Surrogate-model predictions for real and hypothetical materials (not calculations).

With ML-r2SCAN+rVV10 with HSE06 band edges, we obtain for the FeP₂(010) [Pnnm]/AgInTe₂(001) [I-42d] heterojunction a VBO (FeP₂ relative to AgInTe₂) of -0.88 eV.

Calculations on the CaZn₂P₂(0001) [P-3m1]/SbON(100) [P2₁/c] heterojunction with ML-r2SCAN+rVV10 with HSE06 band edges yield a VBO (CaZn₂P₂ relative to SbON) of 1.75 eV.

With ML-r2SCAN+rVV10 with HSE06 band edges, we obtain for the As₂SO₆(001) [P2₁2₁2]/Sb₂Se₃(100) [Pnma] heterojunction a VBO (As₂SO₆ relative to Sb₂Se₃) of -2.31 eV.

With ML-r2SCAN+rVV10 with HSE06 band edges, we obtain for the Y₂O₃(110) [Ia-3]/GeSe(001) [Pnma] heterojunction a VBO (Y₂O₃ relative to GeSe) of -3.03 eV.

Calculations on the BaS(100) [Fm-3m]/SrZrO₃(010) [Pnma] heterojunction with ML-r2SCAN+rVV10 with HSE06 band edges yield a VBO (BaS relative to SrZrO₃) of 1.68 eV.

With ML-r2SCAN+rVV10 with HSE06 band edges, we obtain for the KLaO₂(10-14) [R-3m]/LaBr₃(10-11) [P6₃/m] heterojunction a VBO (KLaO₂ relative to LaBr₃) of 1.80 eV.

Calculations on the Si₃Ge(112) [P-4m2] [diamond structure (110)]/BaZrO₃(100) [Pm-3m] heterojunction with ML-r2SCAN+rVV10 with HSE06 band edges yield a VBO (Si₃Ge relative to BaZrO₃) of 3.06 eV.

With ML-r2SCAN+rVV10 with HSE06 band edges, we obtain for the Ca₂GeO₄(010) [Pnma]/SrCuAs(11-20) [P6₃/mmc] heterojunction a VBO (Ca₂GeO₄ relative to SrCuAs) of -4.39 eV.

With ML-r2SCAN+rVV10 with HSE06 band edges, we obtain for the SnTe(111) [Fm-3m]/TiO₂(101) [P4₂/mnm] heterojunction a VBO (SnTe relative to TiO₂) of 3.25 eV.

With ML-r2SCAN+rVV10 with HSE06 band edges, we obtain for P42/mnm MgSb2O6(100) on P3221 SiO2(10-10) a VBO (MgSb₂O₆ relative to SiO₂) of 0.38 eV.

With ML-r2SCAN+rVV10 with HSE06 band edges, we obtain for the SiC₂N₄(110) [Pn-3m]/YCuO₂(10-10) [P6₃/mmc] heterojunction a VBO (SiC₂N₄ relative to YCuO₂) of -1.32 eV.

With ML-r2SCAN+rVV10 with HSE06 band edges, we obtain for the ScPO₄(100) [I4₁/amd]/SrZrO₃(110) [Pm-3m] heterojunction, fit 2 a VBO (ScPO₄ relative to SrZrO₃) of -0.98 eV.

With ML-r2SCAN+rVV10 with HSE06 band edges, we obtain for the CuAlS₂(110) [I-42d]/Fe₂O₃(0001) [R-3c] heterojunction a VBO (CuAlS₂ relative to Fe₂O₃) of 1.58 eV.

With ML-r2SCAN+rVV10 with HSE06 band edges, we obtain for the AlInAs₂(001) [P-4m2] [zincblende (100)]/Cs₂O(10-14) [R-3m] heterojunction, fit 2 a VBO (AlInAs₂ relative to Cs₂O) of 0.40 eV.

Calculations on the SiO₂(001) [P4₃2₁2]/AlGa₃N₄(010) [Cm] [wurtzite (11-20)] heterojunction with ML-r2SCAN+rVV10 with HSE06 band edges yield a VBO (SiO₂ relative to AlGa₃N₄) of -2.05 eV.

Calculations on I4/mmm OsAl2(001) on R-3m AgInO2(01-12) with ML-r2SCAN+rVV10 with HSE06 band edges yield a VBO (OsAl₂ relative to AgInO₂) of 1.20 eV.

With ML-r2SCAN+rVV10 with HSE06 band edges, we obtain for the MnTe(10-10) [P6₃/mmc]/Ca₅P₃O₁₂F(0001) [P6₃/m] heterojunction a VBO (MnTe relative to Ca₅P₃O₁₂F) of 2.62 eV.

Calculations on the GeSe(100) [Pnma]/Ba₂NF(0001) [R-3m] heterojunction with ML-r2SCAN+rVV10 with HSE06 band edges yield a VBO (GeSe relative to Ba₂NF) of -0.65 eV.

Calculations on F-43m ZnSe(100) on Pnma NdBO3(101) with ML-r2SCAN+rVV10 with HSE06 band edges (remark: 4f levels left out) yield a VBO (ZnSe relative to NdBO₃) of 2.60 eV.

Calculations on the Na₂O(110) [Fm-3m]/CsF(100) [Fm-3m] heterojunction with ML-r2SCAN+rVV10 with HSE06 band edges yield a VBO (Na₂O relative to CsF) of 3.49 eV.

With ML-r2SCAN+rVV10 with HSE06 band edges, we obtain for F-43m CdSe(111)A on I4/m Ga2Te5(100) a VBO (CdSe relative to Ga₂Te₅) of 0.00 eV.

Calculations on the SiS₂(010) [Ibam]/Ba₃As₂O₈(01-12) [R-3m] heterojunction with ML-r2SCAN+rVV10 with HSE06 band edges yield a VBO (SiS₂ relative to Ba₃As₂O₈) of 0.37 eV.

With ML-r2SCAN+rVV10 with HSE06 band edges, we obtain for the Ca₃BiN(110) [Pm-3m]/Te(10-10) [P3₁21] heterojunction a VBO (Ca₃BiN relative to Te) of 0.46 eV.

Calculations on the Co₃O₄(110) [Fd-3m]/MgMoN₂(0001) [P6₃/mmc] heterojunction with ML-r2SCAN+rVV10 with HSE06 band edges yield a VBO (Co₃O₄ relative to MgMoN₂) of -2.32 eV.

With ML-r2SCAN+rVV10 with HSE06 band edges, we obtain for F-43m NbFeSb(110) on I-42d CuAlTe2(110) a VBO (NbFeSb relative to CuAlTe₂) of 0.46 eV.

Calculations on the SiO₂(01-11) [P3₂21]/ThOSe(001) [P4/nmm] heterojunction with ML-r2SCAN+rVV10 with HSE06 band edges yield a VBO (SiO₂ relative to ThOSe) of -3.12 eV.

Calculations on the NaCl(110) [Fm-3m]/Te(10-10) [P3₁21] heterojunction with ML-r2SCAN+rVV10 with HSE06 band edges yield a VBO (NaCl relative to Te) of -3.03 eV.

With ML-r2SCAN+rVV10 with HSE06 band edges, we obtain for the AgInTe₂(001) [I-42d]/GeTe(100) [Fm-3m] heterojunction a VBO (AgInTe₂ relative to GeTe) of -0.61 eV.

Calculations on the InPO₄(011) [Cmcm]/CuGaSe₂(110) [I-42d] heterojunction with ML-r2SCAN+rVV10 with HSE06 band edges yield a VBO (InPO₄ relative to CuGaSe₂) of -2.86 eV.

With ML-r2SCAN+rVV10 with HSE06 band edges, we obtain for the LaScO₃(100) [Pnma]/CaSnO₃(001) [Pnma] heterojunction a VBO (LaScO₃ relative to CaSnO₃) of 0.35 eV.

Calculations on the CaSe(100) [Fm-3m]/C₃Ge(210) [P-4m2] [diamond structure (310)] heterojunction with ML-r2SCAN+rVV10 with HSE06 band edges yield a VBO (CaSe relative to C₃Ge) of -0.42 eV.

Calculations on Ibam Ba2ZnSb2(010) on P21/c Ca3WO6(001) with ML-r2SCAN+rVV10 with HSE06 band edges yield a VBO (Ba₂ZnSb₂ relative to Ca₃WO₆) of 3.82 eV.